Estimates for ideal, clean interfaces

surrogate r²SCAN+rVV10 run on P6/mmm HfB2(10-11) on P4/nmm Ta2Se(001) finished: separation work = 0.89 J m-2